A fitted model's guesses for known or invented materials (not calculations)

| compound | space group | theory | result |
|---|---|---|---|
| AlSc3N2 | P63/mmc, hexagonal | ML-r2SCAN | F_vib including zero-point energy at 298 K 35 meV atom⁻¹ |
| Pr2Hf6Th2Si6W3 | Imm2, orthorhombic | ML-r2SCAN | ρ 10.7 g/cm³ |
| Ca2PdSb2 | C2/m, monoclinic | ML-r2SCAN+rVV10 | Fermi velocity v_F (rms) 4.30 ×10⁵ m/s |
| LiGeSi2As3 | P63/m, hexagonal | ML-r2SCAN | cohesive energy of the solid 3.53 eV atom⁻¹ |
| As2SeO2 | P21/c, monoclinic | ML-r2SCAN+rVV10 and r2SCAN | polaron effective mass m*_p (electron) 0.78 m_e |
| Na5V10In2Po40Bi3 | P21 | ML-r2SCAN | F_vib including zero-point energy at 600 K -265 meV atom⁻¹ |
| MgTiRhPd | F-43m, cubic | ML-r2SCAN | density of states at the Fermi level with spin-orbit coupling 0.71 per eV per atom |
| TaTeS2 | P2/m, monoclinic | ML-r2SCAN+rVV10 | spin-orbit-corrected cohesive energy E_coh 4.88 eV atom⁻¹ |